# A fitted model's guesses for known or invented materials

crystal; space group; system; functional; remark; result
InAs0.75P0.25/GaAs0.1875Sb0.8125, pseudomorphic on Hg0.5Cd0.5S(001); -; -; ML-HSE06 with spin–orbit coupling; this method failed a lab check; conduction band step from InAs0.75P0.25 to GaAs0.1875Sb0.8125 0.71 eV
ZrHf2TaAl2N2; R-3m; -; ML-r2SCAN; -; incompressibility 174 GPa
TiTe2/single-layer Bi2Te3 junction; -; -; ML-r²SCAN+rVV10 with HSE06 band edges; this method failed a lab check; Schottky barrier Φ_n -0.08 eV
Pb2Sn7(AsO4)6; P-1; -; ML-r2SCAN; -; electron effective mass m* 1.46 m_e
BaLuAuSe3; Cmcm; (150)-oriented surface; ML-r2SCAN; -; VBM depth below vacuum 4.52 eV
amorphous DyNdO3 on 4H-SiC; -; -; ML-r²SCAN with hybrid band edges; "a learned potential made the glass; this method failed a lab check; 4f levels left out"; ΔE_c (DyNdO3 minus 4H-SiC) -0.22 eV
CaWO4; I41/a; (110) surface, from the bulk band edges; ML-r2SCAN; -; VBM depth below vacuum 7.96 eV
a-SiO2/a-HfO2 interface with W–Ta oxide interlayer (cation ratio 75:25); -; -; ML-r2SCAN; "a learned potential made the glass; this method failed a lab check; the HfO2 is largely crystalline"; threshold voltage shift ΔV_th -0.216 V
SrAl2Si4S12; P4/mcc; -; ML-r2SCAN; -; modulus of rigidity 17.0 GPa
Mo(110)/Na2O(110) contact; -; -; ML-r²SCAN+rVV10 with HSE06 band edges; this method failed a lab check; Schottky barrier Φ_n 0.05 eV
Ba2Bi2O5; Pnma; Ba vacancy hopping, ion charge: 2, path: the easiest; ML-r²SCAN on a learned potential's paths; -; diffusion energy barrier 1.20 eV
rubidium tetraselenotungstate (Rb2WSe4); Pnma; temperature: 300; ML-r²SCAN+rVV10; -; directionally averaged lattice thermal conductivity κ_l at room temperature for a monoisotopic composition (Peierls–Boltzmann equation, r2SCAN) 0.36 W m⁻¹ K⁻¹